{"compound": "Hf5AlPb2", "space_group": "I4/mcm", "method": "ML-r2SCAN", "shear modulus [GPa]": 58}
{"compound": "SiGe (Ge content 71.875%)–SiGe (Ge content 46.875%) heterointerface, pseudomorphic on Ge(110)", "method": "ML-HSE06+SOC", "remark": "this method failed a lab check", "conduction-band offset (second layer minus the first layer) [eV]": -0.14}
{"compound": "BaNi₂GaO₄F", "space_group": "I4/mcm, tetragonal", "system": "Ba and Ni on each other's sites, charge: 0", "method": "ML-r2SCAN", "energy required to interchange two atoms on nearby lattice sites [eV]": 4.92}
{"compound": "Ti₁₀Ge₃Te₃", "space_group": "P-62m, hexagonal", "system": "(20-21)-oriented surface", "method": "ML-r²SCAN+rVV10", "γ_surf [J m⁻²]": 1.40}
{"compound": "Tl2O3", "space_group": "C2/m", "method": "ML-r²SCAN+U", "incompressibility [GPa]": 122}
{"compound": "interface between crystalline PtZrN₂ and a-HfO₂", "method": "ML-r2SCAN", "remark": "a learned potential made the glass; this method failed a lab check", "effective work function of the metal on the dielectric [eV]": 4.26}
{"compound": "Rb2SnF6", "space_group": "Fm-3m", "system": "(110) surface, from the bulk band edges", "method": "ML-HSE06", "ionization potential [eV]": 10.65}
{"compound": "Ba5Ti2As6", "space_group": "Pbam", "method": "ML-r²SCAN+rVV10", "remark": "without LO-TO splitting", "ω_max(Γ) [cm-1]": 310}
{"compound": "Li6BeI8", "space_group": "Fm-3m", "method": "ML-r2SCAN", "shear modulus [GPa]": 10.8}
{"compound": "Mg₂TiNbO₅N", "space_group": "P1, triclinic", "method": "ML-r2SCAN", "effective mass (holes) [mₑ]": 3.8}
{"compound": "LiCuBeSnS₄", "space_group": "I-4, tetragonal", "system": "nickel-for-copper substitution (NiCu)", "method": "an ML model of the study of a defect (r²SCAN, against HSE06's band edges)", "remark": "further charges may be stable", "ΔH_f of the defect at E_F = E_VBM + E_g/2 in its most favorable growth limit [eV]": 0.53}
{"compound": "KMgScTeSe₂", "space_group": "R3m, rhombohedral", "method": "ML-r2SCAN", "ΔE_f [eV per atom]": -1.59}